This document contains no calculations or measurements, only machine-learned estimates of what each named method would give. Some random noise has been added.

The association energy (energy released on pairing, with all species neutral) for Ga on the B sublattice as a nearest neighbour of a single Ru interstitial in zinc-blende BAs, according to surrogate HSE06, is 0.6 eV.
The surrogate HSE06 functional places the pair binding energy (energy of the isolated neutral defects minus that of the neutral pair) for a defect pair in ZnTe with a single Zn vacancy next to a single Zn vacancy at about 1.29 eV.
For a pair of adjacent defects in GaAs comprising a single Fe atom replacing Ga and Sc on the Ga sublattice (remark: all defects neutral), we find the surrogate HSE06 defect-defect binding energy to be 0.5 eV.
Applied to GaN with substitutional Pt on the Ga site sitting right next to one Se atom in place of a host N atom, surrogate HSE06 gives the binding energy (neutral pair relative to its separate neutral parts, positive if bound) as about 1.7 eV.
For a system consisting of P substituting for F and the Cl_i defect side by side in fluorite CaF2, the surrogate HSE06 pairing energy (isolated neutral defects minus neutral pair, positive if bound) is about 3.5 eV.
Property: binding energy (cost of moving the two defects far apart, all species neutral); system: a pair of adjacent defects in rhombohedral LaAlO3 comprising substitutional B on the Al site and In substituting for La; surrogate HSE06 value: 0.6 eV.
Entry for substitutional Ba on the Si site and Br at a site normally held by N side by side in β-Si3N4: surrogate HSE06 binding energy (energy released when two neutral defects form a neutral pair) = about 7.8 eV.
[surrogate HSE06] The pairwise binding energy for Be at a site normally held by Ga in the first coordination shell of a single Ag interstitial in zinc-blende GaAs (remark: all defects neutral) is 1.5 eV.
The binding energy (drop in energy from two distant neutral defects to one neutral pair) obtained with surrogate HSE06 for one Ga atom in place of a host Al atom and a vacant As site on neighbouring sites in zinc-blende AlAs is 0.4 eV.
At the surrogate HSE06 level, the binding energy (separated minus paired, all defects neutral) for substitutional F on the P site with one vanadium atom in an interstitial position as its nearest neighbour in zinc-blende GaP is 1.9 eV.
